## Ag2CdSiS4 [Pc]
ML-r2SCAN and r2SCAN+rVV10 results
static dielectric constant: 9

## strontium scandate [Pbcn]
ML-r2SCAN and HSE06 results
static dielectric constant: 18

## Mg4BeSe5 [R-3]
ML-r2SCAN and r2SCAN+rVV10 results
static dielectric constant: 15

## RbKZnF4 [I4mm]
ML-r2SCAN results
static dielectric constant: 8

## CaMg3GeN4 [I4_1/a]
ML-r2SCANh results
static dielectric constant: 14

## Sr2HoRhO6 [P2_1/c]
ML-r2SCAN+U and HSE06 results
static dielectric constant: 22

## BeI [P42/ncm]
ML-r2SCAN and r2SCAN+rVV10 results
static dielectric constant: 5.9

## BaAg2GeF8 [P2/m]
ML-r2SCAN results
static dielectric constant: 9

## Rb2SnPd2Se4 [Pnma]
ML-r2SCAN and r2SCAN+rVV10 results
static dielectric constant: 11

## Y2AlInS6 [P21/m]
ML-r2SCAN and r2SCAN+rVV10 results
static dielectric constant: 13

## Cs2ZnI4 [Pnma]
ML-r2SCAN and r2SCAN+rVV10 results
static dielectric constant: 7

## Ag2CdGeS4 [Pmn2_1]
ML-r2SCAN and HSE06 results
static dielectric constant: 9

## Fe2O(AsO4) [C2/m]
ML-r2SCAN+U and HSE06 results
static dielectric constant: 14

## Zn3PtRhI3O14 [P-1]
ML-r2SCAN results
static dielectric constant: 12

## CdNd2Se4 [Fd-3m]
ML-r2SCAN results
static dielectric constant: 15

## CaCdZnSb2 [P3m1]
ML-r2SCAN results
static dielectric constant: 25

## K3Ba2TaO6 [C2/m]
ML-HSEsol results
static dielectric constant: 18

## AgCdInS3 [Cm]
ML-r2SCAN and r2SCAN+rVV10 results
static dielectric constant: 10

## H2In2O5 [C2/m]
ML-r2SCAN results
static dielectric constant: 9

## Bi3Tl5S12 [C2/m]
ML-r2SCAN results
static dielectric constant: 57

## La2CuZnTi2O9 [P21/c]
ML-HSE06 results
static dielectric constant: 42

## CdBi2O6 [P6_3/mcm]
ML-r2SCAN results
static dielectric constant: 14

## Li2PdC2 [P-3m1]
ML-HSE06 results
static dielectric constant: 14

## sodium metaperiodate [I4_1/a]
ML-r2SCAN results
static dielectric constant: 8